Rough figures, taken from calculations and perturbed at random

When the Ta_Hf substitutional defect next to Mg at a site normally held by Hf in o-HfO2 (Pca21) is calculated with approximate HSE06 (remark: some electrons of Mg_Hf–Ta_Hf(-5) may be the host's own; Mg_Hf–Ta_Hf(-5) may not be converged; some electrons of Ta_Hf(-3) may be the host's own), the complex binding energy for total charge -5 is -0.85 eV. We ran approximate HSE06 on Mg on the Si sublattice next to B substituting for Si in 4H-SiC (P63mc) (remark: B_Si–Mg_Si can rearrange into a lower defect) and found that its binding energy for all-neutral constituents is 0.64 eV. When the Be_Al-Li_Al pair in wurtzite AlN (P63mc) is calculated with approximate HSE06, the binding energy in the neutral charge state is 0.33 eV. We ran approximate HSE06 on F at an O site beside C on the O site in alpha-quartz SiO2 (remark: the host may rearrange around C_O–F_O(+3); C_O–F_O(+3) may not be converged) and found that its binding energy with the Fermi level at the valence band's top is -1.6 eV.